* NiP/BP(110) interface: ML-r2SCAN with HSE06 band edges (remark: this method failed a lab check) electron barrier 1.26 eV
* monoclinic SbP9 in P21/m, (001)-oriented surface: ML-r2SCAN+rVV10 surface energy 0.14 J/m²
* hexagonal Nb3C2As in P63/mmc, (0001)-oriented surface: ML-r2SCAN surface energy 1.48 J/m²
* hexagonal Ce5AgSn3 in P63/mcm: ML-r2SCAN bulk modulus 50.2 GPa
* orthorhombic ZnCdBe(SeO4)F4 in Amm2, (001)-oriented surface: ML-r2SCAN surface energy 0.44 J/m²
* amorphous Ge oxynitride with 50% N: ML-r2SCAN (remark: a learned potential made the glass) static dielectric constant 9.7
* amorphous Hf-Al-Zr-O-N (cation ratio Hf:Al:Zr = 73:22:5, N/(N+O) = 0.3): ML-r2SCAN+rVV10 (remark: a learned potential made the glass) Young's modulus 163 GPa
* orthorhombic RbNb3O8 in Ibam: ML-r2SCAN (remark: without LO-TO splitting) highest zone-center phonon frequency 895 cm⁻¹
* monoclinic TiMn7V6O25 in Cc: ML-HSE06 predicted band gap 1.53 eV
* ZnSnNb2O8 in C2/c: ML-r2SCAN bulk modulus 167 GPa
* hexagonal La3MnAlS7 in P63: ML-r2SCAN (remark: without LO-TO splitting) highest zone-center phonon frequency 469 cm⁻¹
* Mo(In) alloy at 800 K: ML-r2SCAN free energy of segregation to grain boundaries -0.90 eV
* N-ended Ta2N(11−21) (ε-Fe2N structure) with an Y(0001) overlayer: ML-r2SCAN+rVV10 (remark: this method failed a lab check) work of separation 3.14 J/m²
* hexagonal NpF3 in P63/mmc: ML-r2SCAN (remark: without LO-TO splitting) highest zone-center phonon frequency 446 cm⁻¹
* YAg3Sc2S6 in C2/m: ML-HSE06 predicted band gap 2.48 eV
* cubic ordered In0.25Al0.75P in P-43m: ML-r2SCAN mean linear thermal expansion at 300 K 3.9 ppm/K